Estimates, from a fitted model

Columns: ML-estimated band-gap energy [electronvolts]; ML-estimated Debye temperature [K]; ML-estimated room-temperature thermal conductivity [W/m·K]; ML-estimated dielectric constant
Cu4AgN3O12 is 2.4 283 1.4 7.9
BaTiGe2.61Si0.39O9 is 3.9 450 1.9 12
SePd0.75Zn0.25 is 0.63 226 3.5 16
K3Fe0.8Sc0.2O3 is 2.5 310 1.5 10
Ba2CaRhO6 is 1.0 390 2.6 18
CrSbCl3 [Pnma, No. 62] is 1.5 196 1.2 9
CsHo0.96Y0.04MgS3 is 3.6 235 1.2 11
ZnAlGaS4 is 3.9 356 3.3 8
MgGaCuSe3 is 2.1 251 1.7 9
LuGa3S6 is 2.9 280 1.5 11
TlCsSe2 is 1.7 122 0.48 10
LiPrTe2 [R-3m] is 1.6 198 1.3 20
Ca2CoOsS6 is 0.46 300 1.7 17
Ba2NdIrO6 is 0.73 349 2.2 20
KDyBr4 is 5.0 133 0.76 6.8
Ga1.7Cu0.7S2.3 is 2.4 344 3.7 10
Cu6PSe5Cl is 1.7 228 0.77 11
InSb0.6P0.4 is 0.39 231 5.4 16
Eu3Sb5S12 [I-43m, No. 217] is 1.1 212 0.9 25
LiLa4Ta3O12 is 1.8 375 1.9 24
BeB3AgS2O8 is 4.4 408 2.6 5.5
SmGa2C2 is 1.0 453 18 22
Zn0.9Mg0.1C4N6 is 5.3 255 4.5 3.7
SmZn3S3 is 2.0 310 1.7 15
SrYAg0.1Cu0.9Se3 is 2.1 235 1.2 14
AsFe2GaS6 is 1.3 282 2.3 12
La4Ti(SeO)4 is 0.51 272 1.5 30
Tl0.9Cs0.1Zn2InSe4 is 1.9 187 0.9 13
Cs2SnI5.63Cl0.37 is 1.3 99.8 0.38 9
Ir(IO3)3 is 2.2 232 2.1 9
Ba3BiS3F3 is 1.9 239 1.0 19
CsMg2B3O7 is 7.0 436 2.8 6.1